Neural-network predictions for real and hypothetical materials (not simulated directly)

Compound & Symmetry & System & Method & Result \\
\hline
BaBiO$_6$Ta & P$\bar{3}$1c & temperature: 300 & ML-DFT (r2SCAN) & isotropic average of the lattice thermal conductivity tensor at 300 K without isotopic disorder (phonon Boltzmann equation, r2SCAN meta-GGA) 2.9 W/m-K \\
Mg$_3$O$_6$W & R$\bar{3}$ & T/K = 300 & ML-DFT (r2SCAN) & lattice thermal conductivity without isotope scattering 3 W/m-K \\
BaCs$_2$Se$_4$Sn$_2$ & C2/m & T/K = 300 & ML-DFT (r2SCAN) & lattice thermal conductivity without isotope scattering 0.6 W/m-K \\
BaCeO$_3$ & R$\bar{3}$c & T/K = 300 & ML-DFT (r2SCAN) & lattice thermal conductivity without isotope scattering 2.0 W/m-K \\
S$_3$ScSe$_9$Y$_3$ & P$\bar{1}$ & temperature: 300 & ML-r2SCAN+rVV10 & isotropic average of the lattice thermal conductivity tensor at 300 K without isotopic disorder (phonon Boltzmann equation, r2SCAN meta-GGA) 1.6 W/m-K \\
K$_2$O$_6$PV & P2$_1$/c & temperature: 300 & ML-DFT (r2SCAN) & isotropic average of the lattice thermal conductivity tensor at 300 K without isotopic disorder (phonon Boltzmann equation, r2SCAN meta-GGA) 0.7 W/m-K \\
SrZnVF6 & P312 & at 300 K & ML-r2SCAN+U & lattice thermal conductivity without isotope scattering 3 W/m-K \\
BLiS$_4$Zn$_2$ & I$\bar{4}$2m & temperature: 300 & ML-r2SCAN+rVV10 & isotropic average of the lattice thermal conductivity tensor at 300 K without isotopic disorder (phonon Boltzmann equation, r2SCAN meta-GGA) 16 W/m-K \\
double perovskite CoNbO$_6$Sr$_2$ & Fm$\bar{3}$m & - & ML-DFT (r2SCAN) & isotropic average of the lattice thermal conductivity tensor at 300 K without isotopic disorder (phonon Boltzmann equation, r2SCAN meta-GGA) 9 W/m-K \\
BiLuO3 & Pnma & at 300 K & ML-DFT (r2SCAN) & lattice thermal conductivity without isotope scattering 3 W/m-K \\
MgNi$_4$O$_5$ & Immm & T/K = 300 & ML-r2SCAN+U & lattice thermal conductivity without isotope scattering 30 W/m-K \\
CdLa$_2$S$_8$Ta$_2$Te & P$\bar{1}$ & - & ML-r2SCAN+rVV10 & isotropic average of the lattice thermal conductivity tensor at 300 K without isotopic disorder (phonon Boltzmann equation, r2SCAN meta-GGA) 1.4 W/m-K \\
Be2SnWSeO9 & Pc & temperature: 300 & ML-DFT (r2SCAN) & isotropic average of the lattice thermal conductivity tensor at 300 K without isotopic disorder (phonon Boltzmann equation, r2SCAN meta-GGA) 5 W/m-K \\
Mg$_2$S$_2$Se$_3$ & P2/c & - & ML-r2SCAN+rVV10 & isotropic average of the lattice thermal conductivity tensor at 300 K without isotopic disorder (phonon Boltzmann equation, r2SCAN meta-GGA) 2.9 W/m-K \\
KRbS$_4$SiSn & R32 & T/K = 300 & ML-DFT (r2SCAN) & lattice thermal conductivity without isotope scattering 0.5 W/m-K \\
K5SnGeSe6 & P-1 & at 300 K & ML-r2SCAN+rVV10 & lattice thermal conductivity without isotope scattering 0.4 W/m-K \\
Cu$_2$Ge$_7$SSe$_9$Te$_2$ & P2$_1$/m & T/K = 300 & ML-DFT (r2SCAN) & lattice thermal conductivity without isotope scattering 1.4 W/m-K \\
F$_6$Ge$_2$Zn & P2$_1$/c & T/K = 300 & ML-DFT (r2SCAN) & lattice thermal conductivity without isotope scattering 1.0 W/m-K \\
CaSnTe$_2$ & C2/c & - & ML-r2SCAN+rVV10 & isotropic average of the lattice thermal conductivity tensor at 300 K without isotopic disorder (phonon Boltzmann equation, r2SCAN meta-GGA) 1.5 W/m-K \\
CuGeON & Pmc21 & at 300 K & ML-DFT (r2SCAN) & lattice thermal conductivity without isotope scattering 29 W/m-K \\
Al$_2$As$_4$CdSn & Pmn2$_1$ & T/K = 300 & ML-r2SCAN+rVV10 & lattice thermal conductivity without isotope scattering 12 W/m-K \\
AsBO$_3$Sr & P2$_1$3 & temperature: 300 & ML-DFT (r2SCAN) & isotropic average of the lattice thermal conductivity tensor at 300 K without isotopic disorder (phonon Boltzmann equation, r2SCAN meta-GGA) 1.0 W/m-K \\
Ge$_3$N$_{32}$Si$_{21}$ & P2$_1$/c & - & ML-DFT (r2SCAN) & isotropic average of the lattice thermal conductivity tensor at 300 K without isotopic disorder (phonon Boltzmann equation, r2SCAN meta-GGA) 67 W/m-K \\
BeS & Fm$\bar{3}$m & T/K = 300 & ML-r2SCAN+rVV10 & lattice thermal conductivity without isotope scattering 26 W/m-K \\